Ta₃Mg/amorphous SiO₂ interface / ML-DFT-r2SCAN (remark: a learned potential made the glass) / unrelaxed work of separation: 1.63 J m-2